compound; symmetry; system; method; remark; result
ZrRu(110) (Pm-3m) deposited on MgO(100) (Fm-3m); -; -; ML-r2SCAN+rVV10 with HSE06 band edges; this method failed a lab check; n-type Schottky barrier height 2.62 eV
glassy Sb38Hf33In15Se14; -; -; ML-r2SCAN+rVV10; a learned potential made the glass; E 57 GPa
ZnCdTe (Zn content 6.25%)/GaSb heterostructure on GaSb(001); -; -; ML-HSE06 with spin–orbit coupling; this method failed a lab check; ΔEc (GaSb relative to Zn0.0625Cd0.9375Te) -0.10 eV
glassy Sn0.53Te0.47O1.48N0.35; -; -; ML-r2SCAN+rVV10; a learned potential made the glass; density 5.95 g/cc
amorphous As33Si21Ge9Te19S18; -; -; ML-hybrid DFT (HSE06); a learned potential made the glass; estimated electronic gap not counting tail states 1.82 eV
triclinic C15H22AlNO; P-1; -; ML-r2SCAN+rVV10; -; effective mass of electrons 6.9 m_0
hexagonal La8O21Pd4; P63cm; -; ML-DFT (r2SCAN); -; compression modulus 135 GPa
KHgF3(100) (Pm-3m)/TiW(110) (Fd-3m) [bcc (110)] junction; -; -; ML-r2SCAN+rVV10; this method failed a lab check; work of separation W_sep 4.60 J/m^2
rhombohedral Ge3PbSe4; R3m; -; ML-r2SCAN+rVV10; -; isotropic average of the lattice thermal conductivity tensor at 300 K without isotopic disorder (phonon Boltzmann equation, r2SCAN meta-GGA) 1.47 W m-1 K-1
triclinic AuBi3S6; P-1; -; ML-r2SCAN and HSE06; -; high-frequency dielectric constant ε∞ 10.8
glassy Se47Te28Ge25; -; -; an ML model of a learned potential; -; density 4.47 g/cc
Al7Si4As7; P3m1; -; ML-DFT (r2SCAN); -; estimated VBM–CBM gap 0.92 eV
tetragonal AlIn2Mg5; I4/mcm; (1 0 0) surface; ML-DFT (r2SCAN); -; surface energy 0.65 J/m^2
tetragonal MnO7Ra2Si2; P-421m; -; ML-hybrid DFT (HSE06); -; high-frequency dielectric constant ε∞ 2.88
Fm-3m TiN(100) on P42/mcm AgTaF6(102); -; -; ML-r2SCAN+rVV10 with HSE06 band edges; this method failed a lab check; n-type Schottky barrier height 1.50 eV
Ac5Rh2O12; C2/m; -; ML-DFT (r2SCAN); -; estimated VBM–CBM gap 0.06 eV